Estimates, from a fitted model

# ML-estimated Poissons ratio; ML-estimated bulk modulus K [GPa]
PdGe2 is 0.35 120
ZrSi₃ is 0.19 130
Ni₄Sb₁₀.₈Sn₁.₂ is 0.30 90
Nd₃Bi₅O₁₂ is 0.26 71
Hf2Zr3C2N3 is 0.21 250
Dy0.8O0.2 is 0.25 67
Ti3Si0.11Ge0.89C2 is 0.20 190
BaTl2 is 0.26 30
Co₂O₃ (cobaltic oxide) is 0.28 240
Ba₃GeCl₂O₄ is 0.30 52
Cr3OP is 0.27 150
ordered Ba₀.₂Ca₀.₈O is 0.24 100
Rb4HfF8 is 0.28 30
KF0.98H0.02 is 0.27 32
Ta₃Ti₂C₂O₃ is 0.27 250
NdV₂ is 0.37 75
Ag₀.₃Cu₀.₇ is 0.36 130
Li₂Se₀.₉₅S₀.₀₅ is 0.20 35
Si₀.₉₇Ge₀.₀₃C₁.₀₁₇B₀.₀₁₉ is 0.17 210
Cs₉GaSi₃P is 0.30 13
KTl3H12N2 is 0.29 12
Y0.96Ca0.04GaO3 is 0.30 180
C₂Ge₃ is 0.17 160
Ca₂MoNiO₆ is 0.29 150